# Values estimated by a neural network for possibly hypothetical materials (not first-principles results)

Within ML-r²SCAN+U, CrTiSbO6 (space group R3) (temp. 300 K) is found to have an isotopically pure lattice thermal conductivity of 19 W/(m K).
Within ML-r²SCAN, Mn52Zn7Ir12Ru (space group P4/mmm) is found to have an estimated band gap of 0.0 eV.
Within ML-r²SCAN+rVV10, amorphous Ge26Sb9Te65 (remark: a learned potential made the glass) is found to have a formation energy of 0.1 eV/atom.
Within ML-r²SCAN+rVV10 with HSE06 band edges, ML Sb2Te3 in contact with Mo(110) (remark: this method failed a lab check) is found to have an electron barrier of -0.3 eV.
Mg8ZnIrPtO14 (space group Cm) was studied in ML-r²SCAN, where its mean electron mass equals 8 m_e.
crystalline Ta3Nb on amorphous HfO2 with 2 O/nm² between them was studied in ML-r²SCAN (remark: a learned potential made the glass), where its unrelaxed work of separation equals 3.2 J/m².
The (Co_Fe + Fe_Co) defect complex in FeCoSi (space group Pnma) (charge: 0) was studied in ML-r²SCAN, where its energy to exchange two nearby atoms equals 0.1 eV.
Ag vacancy migration in K2Ag2GeSe4 (space group Fddd) (ion charge: 1, path: the easiest) was studied in ML-r²SCAN on a learned potential's paths, where its migration barrier equals 0.6 eV.
amorphous Sn60Zn15As5Te20 was studied in ML-r²SCAN+rVV10 (remark: a learned potential made the glass), where its formation energy equals 0.0 eV/atom.
Within ML-r²SCAN, MgCr5 (space group C2/m) is found to have an estimated band gap of 0.0 eV.
Within ML-r²SCAN+rVV10, amorphous Ge45Sb23Te21S11 (remark: a learned potential made the glass) is found to have a Young's modulus of 37 GPa.
Within ML-r²SCAN+rVV10, LiBiSiS4 (100) (space group P4/nnc) is found to have an ionization energy of 6.5 eV.
amorphous gallium tin oxide (Ga0.75Sn0.25O1.625) was studied in ML-r²SCAN (remark: a learned potential made the glass), where its static dielectric constant equals 12.
cobalt containing dissolved arsenic at 450 kelvin was studied in ML-r²SCAN, where its free energy of segregation to grain boundaries equals -0.6 eV.
Ni5IrZn2 (111) (space group P-4m2) was studied in ML-r²SCAN, where its work function equals 4.7 eV.
C10H14O5 (space group P-1) was studied in ML-r²SCAN+rVV10, where its shear modulus equals 7 GPa.